Surrogate-model predictions

compound & symmetry & system & functional & result \\
\hline
MgO & Fm-3m & Co atom at an interstitial site, q = +2, rock-salt & ML-predicted r2SCAN & activation energy for migration 0.59 eV \\
zinc-blende ZnS & - & Nb substituting Zn and migrating via a Zn vacancy in the 0 charge state & ML-estimated r2SCAN & migration barrier 1.6 eV \\
Si & - & diffusing Pt interstitials [+2], diamond-cubic & estimated HSE06 & kinetic barrier to long-range diffusion 0.9 eV \\
hexagonal La2O3 & - & substitutional Sc on the La site next to Al on the La sublattice & ML-HSE06 & binding energy with the Fermi level at the conduction band's bottom -0.24 eV \\